formula & symmetry & case & functional & remark & result \\
\hline
HfZr$_2$Cr$_5$Ni$_{10}$ & I-4m2, no. 119 & - & ML-r²SCAN & - & Debye temperature 430 K \\
Y6SnTe3S2 & C2/m & - & ML-r²SCAN+rVV10 & - & Debye temperature 302 K \\
BaCo$_2$Ru & R-3m, no. 166 & - & ML-r²SCAN & - & absorption of a small sphere in water (700 to 1350 nm) 4.01 μm²/μm³ \\
GdPd$_2$Ge$_2$ & P-3, no. 147 & - & ML-r²SCAN & - & interband ε2 (1.5 eV) 18.8 \\
Bi2Tl2Te3Se3 & R3m & - & ML-r²SCAN+rVV10 and r²SCAN & - & highest polar longitudinal frequency 171 cm-1 \\
hexagonal Ru(10-11)/tetragonal Ba$_2$HfS$_4$(110) stack & - & - & ML-r²SCAN+rVV10 & - & shortest distance across 2.32 Å \\
K$_3$GdP$_2$ & Ibam, no. 72 & - & ML-r²SCAN+rVV10 & - & vibrational free energy (200 K) -7.8 meV/atom \\
TiAg$_2$Ge$_2$Au$_5$ & F-43m, no. 216 & - & ML-r²SCAN & - & formation energy with spin-orbit coupling -0.04 eV/atom \\
La6P2BaS3 & C2/m & - & ML-r²SCAN+rVV10 & - & reflectance (633 nm) 15.5 % \\
AcSc(BO$_3$)$_2$ & R-3, no. 148 & evaluated at temperature T = 300 K & ML-r²SCAN & - & frequency below which heat is carried (50%) 63.1 cm-1 \\
SnO2-terminated BaSnO$_3$(001)–CuPd(110) interface & - & - & ML-r²SCAN+rVV10 & this method failed a lab check & work of adhesion (at most twice the metal's surface energy) 1.75 J/m² \\
Ca$_2$Rh$_{12}$Ge$_7$ & P-6, no. 174 & - & ML-r²SCAN & - & absorption of a small sphere in water (700 to 1350 nm) 4.40 μm²/μm³ \\